ML estimates

- Sr3Si3SnHg3Se13 (P63/mmc), (20-21) surface: ML-DFT (r2SCAN) surface energy per unit area 0.3 J m⁻²
- MgAu(110) on a CaGe₂O₅(010) substrate: ML-r2SCAN+rVV10 (remark: this method failed a lab check) interfacial work of separation 1.3 J m⁻²
- SiAs2P (P63/mmc), (10-10) surface, from the bulk band edges: ML-hybrid DFT (HSE06) ionization energy 5.0 eV
- amorphous Ta51Zr17Ba17Nb15 oxide: ML-DFT (r2SCAN) (remark: a learned potential made the glass) static relative permittivity 19
- Dy₂La₉O₂₄V₃ (C222): ML-DFT (r2SCAN) electronic contribution to the dielectric constant from r2SCAN 4.1
- non-crystalline Fe–Cr–Zn (60 at.% Fe, 29 at.% Cr and 11 at.% Zn): ML-DFT (r2SCAN) (remark: a learned potential made the glass) mass per unit volume 7.3 g/cm³
- Gd₃Mn₂Mo₂O₁₂ (P-3m1): ML-r2SCAN+rVV10 B_0 167 GPa
- As₅Cs₃Se₁₈Zr₂ (P31m): ML-r2SCAN+rVV10 formation energy per atom -0.7 eV per atom
- MnAl2TeO8 (P-1): ML-r2SCAN+U and HSE06 low-frequency dielectric constant 13
- CuPd(110)/C-terminated WC(0001): ML-r2SCAN+rVV10 (remark: this method failed a lab check) interfacial work of separation 4.6 J m⁻²
- Br₆InRb₂Tl (P2/c): ML-r2SCAN+rVV10 electron effective mass 0.7 m_0
- NbN/6H-SiC(000-1) contact: ML-r2SCAN with HSE06 band edges (remark: this method failed a lab check) E_c − E_F at the interface 1.1 eV
- a-Ga₀.₈Mg₀.₂O₁.₄/ML WSe₂ interface: ML-r2SCAN with hybrid band edges (remark: a learned potential made the glass; this method failed a lab check) conduction band offset (barrier for electrons) -0.1 eV
- ZrIr₃/β-Ga₂O₃(-201) contact: ML-DFT (r2SCAN) interfacial energy 0.7 J m⁻²
- BeCs₂Se₂ (P4₂/mcm): ML-r2SCAN+rVV10, quasi-harmonic to first order α_V/3 at 300 K (r2SCAN) 26 ppm/°C
- H₆LaSn₃ (I-42m): ML-vdW-DF-cx predicted bandgap 0.0 eV
- In₀.₃₇₅Al₀.₃₇₅Ga₀.₂₅P/GaP₀.₁₈₇₅As₀.₈₁₂₅ heterojunction on a (001) ZnSe substrate: ML-HSE06 with spin–orbit coupling (remark: this method failed a lab check) conduction band lineup (GaAs₀.₈₁₂₅P₀.₁₈₇₅ measured from In₀.₃₇₅Al₀.₃₇₅Ga₀.₂₅P) 0.0 eV
- Sc (Im-3m), Ni as a dilute alloying solute: ML-DFT (r2SCAN) solution energy referenced to the solute's elemental chemical potential -0.1 eV
- R-3c RhF3(10-14) on P42/mnm SnO2(110): ML-r2SCAN+rVV10 with HSE06 band edges valence band lineup (RhF₃ measured from SnO₂) 0.9 eV
- Be(0001)/SrO-terminated SrTiO₃(001): ML-r2SCAN+rVV10 with HSE06 band edges E_c − E_F at the interface 1.7 eV
- Li(111)/InGaSb₂(100) [zincblende (110)] stack: ML-r2SCAN+rVV10 with HSE06 band edges (remark: this method failed a lab check) E_c − E_F at the interface -0.1 eV
- Al₃CrGe₂Y₃ (I4mm), Cr–Ge exchange defect, charge: 0: ML-DFT (r2SCAN) close anti-site pair energy 1.7 eV
- β-Al₀.₂₅In₀.₂₅Ga₁.₅O₃/β-Ga₁.₅Al₀.₅O₃ heterojunction on a (−201) β-AlIn₀.₂₅Ga₀.₇₅O₃ substrate: an ML model of a dielectric-dependent hybrid with spin–orbit coupling (remark: this method failed a lab check) conduction band lineup (β-Al₀.₅Ga₁.₅O₃ measured from β-Al₀.₂₅In₀.₂₅Ga₁.₅O₃) 0.2 eV
- Al₃Ni₉S₄Te₂ (Amm2): ML-DFT (r2SCAN) intrinsic resistivity at 300 K 54 μΩ-cm